* kieserite-type CoSeO₄·H₂O: ML-r2SCAN+U and HSE06 electronic contribution to the dielectric constant 2.89
* Rb2SnO2 in P-1: ML-DFT (r2SCAN) ion-clamped dielectric constant (r²SCAN) 3.50
* rhombohedral FeLiO₆Y₂ in No. 148: ML-r2SCAN+U and HSE06 electronic contribution to the dielectric constant 5.48
* rhombohedral magnesium sulfite (MgSO₃) in No. 148: ML-hybrid DFT (HSE06) electronic contribution to the dielectric constant 2.68
* monoclinic O₆SmY₃ in No. 12: ML-DFT (r2SCAN) ion-clamped dielectric constant (r²SCAN) 3.85
* hexagonal Ba₂CrFeO₅ in No. 194: ML-hybrid DFT (HSE06) electronic contribution to the dielectric constant 4.65
* NaErCdCl6 in P312: ML-HSE06, on the structure from r2SCAN+rVV10 optical dielectric constant ε∞ calculated with HSE06 2.85
* triclinic BCsP₄Si₃ in No. 1: ML-DFT (r2SCAN) ion-clamped dielectric constant (r²SCAN) 6.56